# Output of a DFT surrogate (not first-principles results)

Task: estimate the ML-HSE result for Hf2CuPd3 (space group P4/mmm).
Answer: estimated energy band gap 0.00 eV

Q: What does ML-r²SCAN with HSE06's shift give for amorphous Ti-Sc-O-N (cation ratio Ti:Sc = 93:7, N/(N+O) = 0.07) (remark: a learned potential made the glass; this method failed a lab check)?
A: The estimated optical band gap E_g from the Tauc plot is 3.69 eV.